Machine-learning estimates, not calculations

estimated DFT-HSE06 gives a nearest-neighbor Cu_{i}–C_{O} pair in β-gallia a binding energy (positive if they attract) (C_O(0) + Cu_i(+1) → C_O–Cu_i(+1)) of 0.57 eV.

ML-DFT-HSE06 gives a nearest-neighbor Cr_{i}–B_{Hf} pair in monoclinic hafnium dioxide (P21/c) (remark: shallow levels aren't counted) a transition level above valence band (+3/+2) of 1.73 eV.

ML-predicted DFT-r2SCAN predicts that V_{Si}-mediated Ca_{Si} diffusion in 3C-silicon carbide (+2 charge state) has a migration barrier of 5.48 eV.

estimated DFT-HSE06 predicts that a nearest-neighbor N_{i}–Ba_{Zr} pair in monoclinic zirconium oxide has a binding energy (positive if they attract) (Ba_Zr(-2) + N_i(+2) → Ba_Zr–N_i(0)) of 1.58 eV.

ML-estimated DFT-HSE06 gives interstitial Na next to interstitial vanadium (V, which isn't a vacancy) in diamond cubic Si (Fd-3m) (remark: shallow levels aren't counted) a transition level below conduction band (+1/0) of 0.22 eV.

ML-predicted DFT-HSE06 predicts that a nearest-neighbor N_{i}–C_{N} pair in α-gallium(III) nitride (remark: shallow levels aren't counted) has a transition level above valence band (+4/+3) of 0.33 eV.

ML-predicted DFT-HSE06 gives a nearest-neighbor Cl_{i}–Y_{Al} pair in alpha-aluminium oxide (R-3c) a binding energy (positive if they attract) (Y_Al(0) + Cl_i(-1) → Y_Al–Cl_i(-1)) of 0.68 eV.